Estimates, from a fitted model

Table. ML-estimated band gap [eV].
Rb7ScCo3S8 | 1.89
ErAg₀.₃Na₀.₇O₂ | 4.07
NaSrVO4 (Imma) | 3.63
CaGd0.06MgBi0.94F | 0.97
Cd$_3$Hf$_2$MoS$_{10}$ | 1.77
MnBiP$_{0.92}$As$_{0.08}$O$_5$ | 3.09
Sc(CuTe)$_3$ | 0.22
Sr$_2$SiS$_4$ | 3.87
KSb(SeO$_4$)$_2$ | 4.02
KDySiS$_4$ | 3.53
CeSeF | 2.07
NaGaSe2 | 2.93
K4TaP3 | 1.68
Br$_7$CsY$_2$ | 5.04
ScTlS$_2$O$_6$ (Pnma) | 4.71
Nd2BeZrO6 | 5.19
Cd0.03Pb0.97O | 2.31
Ca3Co(SO3)4 | 3.75
Ag$_{0.09}$Te$_{0.91}$ | 0.59
MnH₂ | 2.95
ZnCu$_{0.04}$Ag$_{0.96}$PS$_4$ | 2.67
K$_2$Zn$_3$Ge$_2$S$_8$ | 3.23
CaGaInSe$_4$ | 2.46
EuHg$_3$S$_4$ | 1.83
GaLiP₂Se₆ | 2.35
BaCrTe$_2$ | 0.88
Zn0.6Hg0.4S | 1.88
Li$_2$Sb$_2$PtS$_5$ | 1.21
YBe2B5O10.96S0.04 | 7.33
YCuNiS$_3$ | 1.18
Na$_{0.4}$Li$_{0.6}$CoC$_3$O$_3$ | 3.30
O$_3$N | 3.48